Machine-learning estimates, not calculations

Compound  Space group  Case  Theory  Remark  Donor ionization energy (0/+1) [eV]
zinc-blende indium(III) phosphide  F-43m, no. 216  pair made of As on the In site and Ca on the In site  ML-estimated HSE  shallow levels aren't counted  0.47